Rb₂LiU₃In₃AsS₁₄ [P1̄, no. 2] | ML-r²SCAN+rVV10 | hole effective mass: 9.1 m_e
Tl2Te5 [Cmc21] | ML-r²SCAN+rVV10 | hole effective mass: 0.42 m_e
Ba2MgSnS4 [P2/m] | ML-r²SCAN+rVV10 | hole effective mass: 0.61 m_e
Mn₃Fe₃SiSe₈ [P4̄, no. 81] | ML-DFT (r2SCAN) | hole effective mass: 5.7 m_e
Cs₂AgP [Cmcm, no. 63] | ML-r²SCAN+rVV10 | hole effective mass: 2.13 m_e
C₂H₁₀Fe₂Ge₄I₂O₁₂ [P1̄, no. 2] | ML-r²SCAN+rVV10 | hole effective mass: 33 m_e
KSb₅S₈ [Pc, no. 7] | ML-r²SCAN+rVV10 | hole effective mass: 1.91 m_e
Mg2BaIO6 [R3] | ML-DFT (r2SCAN) | hole effective mass: 9.4 m_e